{"compound": "Hf₀.₆₁Sc₀.₃₉O₁.₈ glass", "method": "ML-r²SCAN with HSE06's shift", "remark": "a learned potential made the glass; this method failed a lab check", "n(633 nm)": 2.10}
{"compound": "Hf₀.₇₂Te₀.₁₅Al₀.₁₃O₁.₉₄ glass", "method": "ML-r²SCAN with HSE06's shift", "remark": "a learned potential made the glass; this method failed a lab check", "n(633 nm)": 2.06}
{"compound": "H-Si-N glass (31 at.% Si and 11 at.% N, balance H, density 2.065 g/cm³)", "method": "ML-r²SCAN with HSE06's shift", "remark": "a learned potential made the glass; this method failed a lab check", "n(633 nm)": 2.32}
{"compound": "amorphous Hf49N26Mg25 oxide", "method": "ML-r²SCAN with HSE06's shift", "remark": "a learned potential made the glass; this method failed a lab check", "n(633 nm)": 2.00}
{"compound": "Co₀.₅₇Nb₀.₁₉H₀.₂₄ glass (density 2.564 g/cm³)", "method": "ML-r²SCAN with HSE06's shift", "remark": "a learned potential made the glass; this method failed a lab check", "n(633 nm)": 2.61}
{"compound": "Hf₀.₄₄Ta₀.₃Si₀.₂₆O₂.₁₅ glass", "method": "ML-r²SCAN with HSE06's shift", "remark": "a learned potential made the glass; this method failed a lab check", "n(633 nm)": 1.92}
{"compound": "B₀.₇₅Al₀.₂₅O₁.₅ glass", "method": "ML-r²SCAN with HSE06's shift", "remark": "a learned potential made the glass; this method failed a lab check", "n(633 nm)": 1.50}
{"compound": "Si₀.₄₂B₀.₄Sr₀.₁₈O₁.₆₂ glass", "method": "ML-r²SCAN with HSE06's shift", "remark": "a learned potential made the glass; this method failed a lab check", "n(633 nm)": 1.54}
{"compound": "glassy Mg₀.₆₁Fe₀.₂₁Hf₀.₁₈ (density 2.262 g/cm³)", "method": "ML-r²SCAN with HSE06's shift", "remark": "a learned potential made the glass; this method failed a lab check", "n(633 nm)": 2.51}
{"compound": "indium aluminum oxynitride glass (Al/(In+Al) = 0.36, N/(N+O) = 0.4)", "method": "ML-r²SCAN with HSE06's shift", "remark": "a learned potential made the glass; this method failed a lab check", "n(633 nm)": 2.26}
{"compound": "Zr₀.₅₃Sr₀.₃₇W₀.₁O₁.₇₃ glass", "method": "ML-r²SCAN with HSE06's shift", "remark": "a learned potential made the glass; this method failed a lab check", "n(633 nm)": 1.99}
{"compound": "Sn₀.₄₈Zn₀.₂₈In₀.₂₄Ox glass", "method": "ML-r²SCAN with HSE06's shift", "remark": "a learned potential made the glass; this method failed a lab check", "n(633 nm)": 2.09}